Estimated by a model fitted to DFT

Crystal; Space group; System; Method; Result
monoclinic ZrO2; -; B on Zr's site next to W on Zr's site; ML-predicted HSE06; binding energy (attraction positive) for B_Zr(+1) + W_Zr(+2) → B_Zr–W_Zr(+3) 0.31 eV
alpha-quartz SiO2; P3221; C atom occupying a Si site next to Na at a Si site; estimated HSE06; binding energy (positive if they attract) (Fermi level at the conduction band's bottom) 0.79 eV